SmLiS₂ (space group P4₃2₁2); ML-DFT-r2SCAN; V/N: 21.7 Å³ per atom